Compound	Space group	System	Functional	Remark	Result
a-Si₄Se₈₂S₁₄	-	-	ML-r²SCAN+rVV10	a learned potential made the glass	formation energy 0.04 eV/atom
LaZn	#51	-	ML-PBEsol	-	compression modulus 50.2 GPa
Cl₂Cu₃FeH₆O₆	#166	-	ML-r²SCAN+U+rVV10	-	estimated electronic band gap 1.84 eV
ScMoN2	R-3	(0001) surface	ML-r²SCAN+rVV10	-	E_surf 3.21 J m⁻²
Na₅NbS₄	#59	-	ML-r2SCAN	-	estimated electronic band gap 0.78 eV
Bi₂GeRa₂Se₅Te₂	#11	Sb atom occupying a Te lattice site (SbTe)	ML-r²SCAN+rVV10 with HSE06 band edges	further charges may be stable	(0/1-) level relative to the valence band maximum 0.33 eV
BiCuO₂SSn	#129	Cl atom occupying an O lattice site (ClO), in the growth that favours it most	ML-r²SCAN with HSE06 band edges	further charges may be stable	ΔHf (EF = E_VBM + Eg/2) 2.33 eV
Fm-3m NbC(100) on P-3m1 SrMg2Bi2(0001)	-	-	ML-r²SCAN+rVV10 with HSE06 band edges	this method failed a lab check	n-SBH 0.67 eV
Ba₅Bi₂Rh	#156	-	ML-r²SCAN+rVV10	-	Drude plasma energy ħΩ_p 1.25 eV
Dy₆FeMgSb₄	#166	-	ML-r²SCAN+rVV10	-	ΔHf -0.85 eV/atom
a-Si₃₆Se₆₄	-	-	ML-r²SCAN+rVV10	a learned potential made the glass	formation energy -0.37 eV/atom
CoIrSn₄	#123	-	ML-r2SCAN	-	modulus of rigidity 42.8 GPa
V (110) coating on rock salt-structured ZrC (001)	-	-	ML-r²SCAN+rVV10	this method failed a lab check	work of separation W_sep 3.59 J m⁻²
HfPt6Ge6	P6/mmm	-	ML-r2SCAN	-	modulus of rigidity 46.4 GPa
amorphous Al48Si38Ti10Sc4 oxynitride with 22% N	-	-	ML-r2SCAN	a learned potential made the glass	formation energy -2.60 eV/atom
Nb₂Ni₄Pd₅Ti₃	#20	paired Ti-on-Pd and Pd-on-Ti antisites, charge: 0	ML-r2SCAN	-	antisite pair formation energy (nearby sites) 0.61 eV
Co₃IrN	#221	(1 1 0) face	ML-r2SCAN	-	WF 4.58 eV
ML InSe contacted by Cu (100)	-	-	ML-r²SCAN+rVV10 with HSE06 band edges	this method failed a lab check	n-SBH 0.23 eV
Ge₃Mg₂O₈	#12	-	ML-r2SCAN	-	electron effective mass m* 0.36 m_e
BeHgMg₂Te₄	#121	(1 0 2) face	ML-r²SCAN+rVV10	-	VBM depth below vacuum 5.68 eV
amorphous Ge51Te38Se11	-	-	ML-r²SCAN with HSE06's shift	a learned potential made the glass; this method failed a lab check	estimated Tauc gap 0.40 eV
Rb2Li2ZrSe4	R3m	-	ML-r2SCAN	-	estimated electronic band gap 1.44 eV
ML SnS₂ contacted by TaC (100)	-	-	ML-r²SCAN+rVV10 with HSE06 band edges	this method failed a lab check	n-SBH 0.14 eV
CuS₂Y	#14	Cu self-interstitial (Cuᵢ), in the growth that favours it most	ML-r²SCAN with HSE06 band edges	further charges may be stable	ΔHf (EF = E_VBM + Eg/2) 0.87 eV